P2YAg4Sn3 (space group P-4m2); ML-r2SCAN; daylight through a 10 nm film: 24 %
ZrTi2Cr3Ir6 (space group C2/m); ML-r2SCAN; daylight through a 10 nm film: 13 %
MgRhSb3 (space group C2/m); ML-r2SCAN; daylight through a 10 nm film: 20 %
ScRhPdPt (space group Pmmm); ML-r2SCAN; daylight through a 10 nm film: 20 %
Eu2Ca2BiSbN (space group P4/nmm); ML-r²SCAN+rVV10; daylight through a 10 nm film: 59 %
MgMnAl2ZnGa3 (space group Cmcm); ML-r2SCAN; daylight through a 10 nm film: 10 %
SrZr3Nb3In6 (space group C2/m); ML-r2SCAN; daylight through a 10 nm film: 23 %
TaTc6 (space group I4/mmm); ML-r2SCAN; daylight through a 10 nm film: 11 %
CaFeIrAg (space group F-43m); ML-r2SCAN; daylight through a 10 nm film: 25 %
ScPt2InAu (space group P21/m); ML-r2SCAN; daylight through a 10 nm film: 26 %
CaLaCuAl (space group F-43m); ML-r2SCAN; daylight through a 10 nm film: 23 %
Pd2Mg2Cu (space group Immm); ML-r2SCAN; daylight through a 10 nm film: 40 %
Sc3Sn4Pd2Au2 (space group P-62m); ML-r2SCAN; daylight through a 10 nm film: 20 %
Mg6In5Al (space group Pmna); ML-r2SCAN; daylight through a 10 nm film: 13 %
ZrVAs2 (space group P-6m2); ML-r2SCAN; daylight through a 10 nm film: 28 %
Ba4Zn7Ge8Pt (space group P3); ML-r2SCAN; daylight through a 10 nm film: 25 %
LaCu2PtB (space group Imma); ML-r2SCAN; daylight through a 10 nm film: 31 %
Cs2Ca6In3Ir10 (space group Cmcm); ML-r2SCAN; daylight through a 10 nm film: 30 %
Nb3Te2Pd12Pt15Pb (space group R3m); ML-r2SCAN; daylight through a 10 nm film: 16 %
LiY4N4 (space group I4/mmm); ML-r2SCAN; daylight through a 10 nm film: 74 %
La2CoAg (space group P21/m); ML-r2SCAN; daylight through a 10 nm film: 24 %
Ti2TaPb (space group Cmcm); ML-r2SCAN; daylight through a 10 nm film: 22 %
HfRhPtGa (space group I-4m2); ML-r2SCAN; daylight through a 10 nm film: 18 %
Ba2Zn8Ga4Cu5 (space group Pmm2); ML-r2SCAN; daylight through a 10 nm film: 19 %